# Surrogate-model predictions

Calculations on Ge₂₃RuO₄₈ (space group C2, No. 5) with ML-r²SCAN (remark: without LO-TO splitting) yield an ω_max(Γ) of 986 cm^-1.